Properties predicted by machine learning for real and hypothetical materials (not simulated directly):

amorphous Si70Fe30 oxynitride with 19% N by ML-r2SCAN meta-GGA (remark: a learned potential made the glass) → ε(0) 6.48
melt-quenched amorphous Zn₁₅As₂₈Sb₁₅Te₄₂ (at.%) by ML-r2SCAN meta-GGA (remark: a learned potential made the glass) → ε(0) 26.4
melt-quenched amorphous Ta₂O₅–MgO–SiO₂ (25 mol% Ta₂O₅, 46.2 mol% MgO, 28.7 mol% SiO₂) by ML-r2SCAN meta-GGA (remark: a learned potential made the glass) → ε(0) 11.6
amorphous Ge61Hf32Zn7 oxide by ML-r2SCAN meta-GGA (remark: a learned potential made the glass) → ε(0) 10.6
amorphous Zr75Ga22Ta3 oxide by ML-r2SCAN meta-GGA (remark: a learned potential made the glass) → ε(0) 21.1
amorphous Ge65Hf23Mo12 oxide by ML-r2SCAN meta-GGA (remark: a learned potential made the glass) → ε(0) 8.5
melt-quenched amorphous ZnO–GeO₂–SnO₂ (62 mol% ZnO, 26 mol% GeO₂, 12 mol% SnO₂) by ML-r2SCAN meta-GGA (remark: a learned potential made the glass) → ε(0) 12.0
amorphous Nb81Zr19 oxide by ML-r2SCAN meta-GGA (remark: a learned potential made the glass) → ε(0) 23.4
melt-quenched amorphous Si₁₄As₁₃Se₇₃ (at.%) by ML-r2SCAN meta-GGA (remark: a learned potential made the glass) → ε(0) 7.6
amorphous Hf66La19Zr9Si6 oxide by ML-r2SCAN meta-GGA (remark: a learned potential made the glass) → ε(0) 19.7
amorphous Ge90Zn10 oxide by ML-r2SCAN meta-GGA (remark: a learned potential made the glass) → ε(0) 6.37
amorphous Hf44Al37Ta19 oxide by ML-r2SCAN meta-GGA (remark: a learned potential made the glass) → ε(0) 15.3
melt-quenched amorphous In₄Sb₃₆Se₆₀ (at.%) by ML-r2SCAN meta-GGA (remark: a learned potential made the glass) → ε(0) 29.0
amorphous In57Si22Sr21 oxide by ML-r2SCAN meta-GGA (remark: a learned potential made the glass) → ε(0) 12.7
melt-quenched amorphous SnO₂–TeO₂–Ga₂O₃–WO₃ (72.6 mol% SnO₂, 18.9 mol% TeO₂, 5.3 mol% Ga₂O₃, 3.2 mol% WO₃) by ML-r2SCAN meta-GGA (remark: a learned potential made the glass) → ε(0) 14.9
amorphous Al50Ga31P19 oxide by ML-r2SCAN meta-GGA (remark: a learned potential made the glass) → ε(0) 7.8